Machine-learning estimates, not calculations

[ML-predicted r2SCAN+rVV10] R-3m Ba3Nb2O8 (01-12)/Imma MgB7 (010): interfacial work of separation = 1.6 J m-2